A fitted model's guesses for real and hypothetical materials:

With ML-r2SCAN+rVV10, we obtain for ordered Hg0.25Cd0.5Zn0.25Sb(010) [Pc] a surface energy γ of 0.47 J/m2.
With ML-r2SCAN+rVV10, we obtain for the (310) surface of PtHf3 [P42/mnm] a surface energy γ of 2.32 J/m2.
With ML-r²SCAN, we obtain for the (10-2) surface of LaLuSiO5 [P21/c] a surface energy γ of 1.05 J/m2.
Calculations on AgPdZr2F11(11-1) [C2/m] with ML-r²SCAN yield a surface energy γ of 0.36 J/m2.